SnGe5O12 (P-31m), (0001) surface by ML-r²SCAN -> surface energy per unit area 1.41 J/m^2
Mo2ZrO2Se (P-3m1), (0001) surface by ML-r²SCAN -> surface energy per unit area 0.31 J/m^2